Estimates from a network trained on simulations (not first-principles results).

Compound & Symmetry & Case & Functional & Remark & Result \\
\hline
non-crystalline SbSe$_9$ & - & - & ML-r2SCAN+D3 & a learned potential made the glass & estimated bandgap without tail states 1.4 eV \\
La2Sb3O9H3 & Pnma & - & ML-HSE06 & - & high-frequency dielectric constant ε$_∞$ 4.0 \\
Mo3S7 & P1 & Mo and S on each other's sites, charge: 0 & ML-r2SCAN & - & energy required to interchange two atoms on nearby lattice sites 6.8 eV \\
Be in Al at 850 K & - & - & ML-r2SCAN & - & grain boundary segregation free energy -0.4 eV \\
Mg$_2$PN$_3$ & Cmc2$_1$ & - & ML-r2SCAN & - & hole effective mass m$_h$* 1.3 m_0 \\
Na3ScO3 & P-3 & - & ML-HSE06 & - & estimated band-gap energy 4.3 eV \\
non-crystalline GeAsSeS (atomic ratio Ge:As:Se:S = 10:26:14:50) & - & - & ML-r2SCAN+D3 & a learned potential made the glass & estimated bandgap without tail states 2.1 eV \\
amorphous Al40Sc36Si24 oxynitride with 50% N & - & - & ML-r2SCAN & a learned potential made the glass & static k value 13 \\
AlVGe$_3$WO$_{13}$ & C2/c & - & ML-r2SCAN+rVV10 & - & shear modulus 116 GPa \\
MgZr$_5$Be$_3$Ni$_5$Au$_6$ & Immm & - & ML-r2SCAN & - & shear modulus 49 GPa \\
Mn2Ge10MoRu2O29 & I41/amd & (114) surface & ML-RPBE & - & H adsorption energy (RPBE) -1.1 eV \\
cobalt iridium aluminum germanide (Co$_4$Ir$_2$AlGe) & I4mm & (116) surface plane & ML-r2SCAN & - & surface formation energy 2.0 J m⁻² \\